Surrogate-model predictions

With estimated hybrid DFT (HSE06), we obtain for molybdenum replacing zirconium next to scandium replacing zirconium in monoclinic ZrO₂ (P2₁/c, no. 14) a binding energy (positive = bound) for Mo_Zr× + Sc_Zr′ → (Mo_Zr–Sc_Zr)′ of 0.07 eV. Calculations on arsenic replacing aluminum next to titanium replacing lanthanum in rhombohedral LaAlO₃ (R3̄c, no. 167) with ML-estimated hybrid DFT (HSE06) yield a binding energy (positive = bound) for neutral defects of 0.45 eV. With ML-predicted hybrid DFT (HSE06), we obtain for an oxygen divacancy in rocksalt MgO (remark: shallow levels aren't counted) a trap level Et − Ev (+/2+) of 3.26 eV. With ML-hybrid DFT (HSE06), we obtain for vanadium diffusing interstitially in zincblende BAs (q=0) a migration barrier of 2.56 eV. Calculations on aluminum replacing zinc next to beryllium in an interstitial position in zincblende ZnS (F4̄3m, no. 216) with estimated hybrid DFT (HSE06) yield a binding energy (positive = bound) for Al_Zn• + Beᵢ•• → (Al_Zn–Beᵢ)••• of -0.97 eV. With ML-predicted hybrid DFT (HSE06), we obtain for interstitial Li next to interstitial Mn in CaF2 (Fm-3m) a binding energy (positive = bound) for Liᵢ• + Mnᵢ× → (Liᵢ–Mnᵢ)• of 0.26 eV. Calculations on fluorine replacing nitrogen next to sodium replacing silicon in sinoite (Si₂N₂O) with estimated hybrid DFT (HSE06) yield a binding energy (positive = bound) for F_N•• + Na_Si′′′ → (F_N–Na_Si)′ of 4.93 eV. With surrogate hybrid DFT (HSE06), we obtain for barium replacing silicon next to germanium replacing carbon in 4H-SiC (P6₃mc, no. 186) a binding energy (positive = bound) for EF at the VBM of 0.95 eV.